Estimates, from a fitted model

Columns: ML-estimated Young modulus [GPa]; ML-estimated bulk modulus [gigapascals]; ML-estimated highest phonon frequency [cm⁻¹]
Ti0.79V0.21C, 472 251 684
Zr9Ba4Si6Sn5, 107 69 351
Y5Mg5Al12Ru4Si6, 160 99 421
HfSbRh, 179 146 203
Nb5.9Co7.1, 249 225 330
CsHo2Ag3S5, 64 53 314
Hf3S2, 179 134 319
LaSi2C2, 227 129 848
Sr2GdVS6, 63 57 421
Ba0.92Ni4Sb8.4Sn3.6, 109 78 204
Ti0.6Mo0.4C, 498 279 699
Ga0.8Co6.32W0.836H0.044, 246 206 307
K6AlSiSb4, 23.2 18.6 414
PrCo8P5, 252 183 445
Ta0.9Ti7.1O0.02, 107 109 277
Hf3YbPr3Si7, 158 103 402
Pd3AlC, 152 169 599
P63/mmc CoPd3C2, 147 202 704
Nb1.6Ti0.4FeNiSb2, 182 144 301
Zn3Ag3SbO7, 95 123 664
Zr6Fe4Si3C5, 270 179 618
GaIr3N, 263 294 507
Pt0.86Rh0.14, 188 270 202
Ti3Mn0.88Al0.22C1.8, 268 174 647